These calculated values have been blurred a little, so none is exact.

For a defect pair of hafnium replacing aluminum and hafnium replacing aluminum (Hf_Al–Hf_Al) in w-AlN, the ε(+/0) − E_v expected from approximate PBE0 is 5.09 eV.
[approximate HSE06] The ε(2+/+) − E_v for a defect pair of silicon replacing indium and a phosphorus vacancy defect (Si_In–Vac_P) in cubic InP (F-43m) is 0.9 eV.
With approximate HSE06, the ε(5+/3+) − E_v for a defect pair of hafnium replacing gallium and sulfur replacing oxygen (Hf_Ga–S_O) in β-Ga2O3 (remark: Hf_Ga–S_O(+5) may not be converged; the host may rearrange around Hf_Ga–S_O(+5)) is 0.67 eV.
This section concerns Ge on Si's site next to a vacancy of Si in 4H-SiC (P63mc) (remark: Ge_Si–v_Si can rearrange into a lower defect), whose ε(−/2−) − E_v in approximate r2SCAN is 2.57 eV.
With approximate HSE06, the ε(−/2−) − E_v for C on N's site next to Ti on Si's site in β-Si3N4 (P63/m) is about 4.72 eV.
For the ε(0/2−) − E_v for a defect pair of magnesium replacing hafnium and silicon replacing hafnium (Mg_Hf–Si_Hf) in baddeleyite-type HfO2 (remark: the host may rearrange around Mg_Hf–Si_Hf(0)), the approximate HSE06 value is about 1.80 eV.
Note that the approximate HSE06 ε(2+/+) − E_v for a defect pair of titanium replacing gallium and the hydrogen interstitial (Ti_Ga–H_i) in monoclinic Ga2O3 is about 3.2 eV.
Property: ε(0/−) − E_v; system: Al on B's site next to Al on B's site in h-BN (P63/mmc) (remark: Al_B–Al_B(0) has rearranged away from the named sites; Al_B–Al_B(-1) has rearranged away from the named sites); approximate r2SCAN value: 3.34 eV.
Our approximate HSE06 estimate of the ε(+/0) − E_v for a defect pair of lithium replacing gallium and the fluorine interstitial (Li_Ga–F_i) in hexagonal GaN (remark: Li_Ga–F_i(+1) can rearrange into a lower defect; Li_Ga–F_i(0) can rearrange into a lower defect; Li_Ga–F_i can rearrange into a lower defect) is 0.54 eV.
The ε(0/−) − E_v that approximate r2SCAN assigns to a defect pair of silicon replacing aluminum and an aluminum vacancy defect (Si_Al–Vac_Al) in wurtzite AlN is 1.38 eV.
With approximate HSE06, the ε(0/−) − E_v for a defect pair of lanthanum replacing hafnium and tantalum replacing hafnium (La_Hf–Ta_Hf) in Hf1 O4 Zr1 (Pc, an ordered alloy) is about 4.89 eV.
At the approximate r2SCAN level, the ε(0/−) − E_v for Sn on Si's site next to a vacancy of Si in α-quartz SiO2 (P3221) (remark: Sn_Si–v_Si(0) may not be converged; Sn_Si–v_Si(-1) can rearrange into a lower defect; Sn_Si–v_Si can rearrange into a lower defect) is about 1.96 eV.
